# Predictions of a model fitted to DFT for possibly hypothetical materials (not calculations)

Within ML-r2SCAN+rVV10, non-crystalline Hf₀.₇₅Y₀.₂Si₀.₀₅O₀.₇₆N₀.₇₆ (remark: a learned potential made the glass) is found to have a tensile modulus of 149 GPa. non-crystalline (In₂O₃)₀.₄₄₉(SiO₂)₀.₃₆₂(ZnO)₀.₁₈₈ was studied in ML-r2SCAN+rVV10 (remark: a learned potential made the glass), where its tensile modulus equals 95 GPa. amorphous Cu52Si48 oxide was studied in ML-r2SCAN+rVV10 (remark: a learned potential made the glass), where its tensile modulus equals 63 GPa. a-Co₆₀Ni₂₃W₅P₁₂ was studied in ML-DFT-r2SCAN (remark: a learned potential made the glass; the modulus is about 15% above a fully relaxed glass's), where its tensile modulus equals 154 GPa. Within ML-r2SCAN+rVV10, amorphous Mg71As16Ga13 oxide (remark: a learned potential made the glass) is found to have a tensile modulus of 114 GPa. Within ML-r2SCAN+rVV10, non-crystalline (ZrO₂)₀.₄₄₆(SiO₂)₀.₄₀₂(Y₂O₃)₀.₀₈₇(HfO₂)₀.₀₆₅ (remark: a learned potential made the glass) is found to have a tensile modulus of 104 GPa. Within ML-r2SCAN+rVV10, amorphous Cu56Sn20Lu17Ba7 oxide (remark: a learned potential made the glass) is found to have a tensile modulus of 88 GPa. amorphous As32Se24Nb44 was studied in ML-r2SCAN+rVV10 (remark: a learned potential made the glass), where its tensile modulus equals 78 GPa. a-Ni₅₈Mo₄₂ was studied in ML-DFT-r2SCAN (remark: a learned potential made the glass; the modulus is about 15% above a fully relaxed glass's), where its tensile modulus equals 158 GPa. non-crystalline (SiO₂)₀.₆₄₉(GeO₂)₀.₂₇(Al₂O₃)₀.₀₈₁ was studied in ML-r2SCAN+rVV10 (remark: a learned potential made the glass), where its tensile modulus equals 63 GPa. non-crystalline (SrO)₀.₅₁₈(SiO₂)₀.₃₀₆(Al₂O₃)₀.₁₄₇(La₂O₃)₀.₀₂₉ was studied in ML-r2SCAN+rVV10 (remark: a learned potential made the glass), where its tensile modulus equals 69 GPa. Within ML-DFT-r2SCAN, amorphous Fe55Co28Zr17 (remark: a learned potential made the glass; the modulus is about 15% above a fully relaxed glass's) is found to have a tensile modulus of 132 GPa. amorphous Hf64Ta31Fe5 oxide was studied in ML-r2SCAN+rVV10 (remark: a learned potential made the glass), where its tensile modulus equals 129 GPa. Within ML-r2SCAN+rVV10, non-crystalline (SiO₂)₀.₉₇₄(In₂O₃)₀.₀₂₆ (remark: a learned potential made the glass) is found to have a tensile modulus of 66 GPa. Within ML-DFT-r2SCAN, amorphous Zr66B34 (remark: a learned potential made the glass; the modulus is about 15% above a fully relaxed glass's) is found to have a tensile modulus of 117 GPa. amorphous Al37Zr31Sc19Si13 oxynitride with 50% N was studied in ML-r2SCAN+rVV10 (remark: a learned potential made the glass), where its tensile modulus equals 157 GPa.